Properties predicted by machine learning (not calculations)

Calculations on Nb₂In (I4/mcm) with ML-r²SCAN, quasi-harmonic to first order yield a mean linear thermal expansion at 300 K by r2SCAN of 8.2 10⁻⁶/K. With ML-r²SCAN and HSE06, we obtain for CuYF6 (Cmcm) a static dielectric constant of 7.8. Calculations on Ba₂TiS₄ (P1̄) with ML-r²SCAN+rVV10 yield a bulk modulus of 37.3 GPa. With ML-r²SCAN, we obtain for ScRh2Al (Fm-3m) a resistivity at 300 K of 7.1 μΩ cm.